Surrogate-model predictions

HfN(100) (Fm3̄m)/RbLuSe₂(112̄0) (R3̄m) by ML-estimated r2SCAN+rVV10 (remark: this method failed a lab check: work of separation) => work of separation 0.78 J/m²
V₃S(110) (I4̄2m)/NbO(100) (Pm3̄m) by ML-estimated r2SCAN+rVV10 => work of separation 3.24 J/m²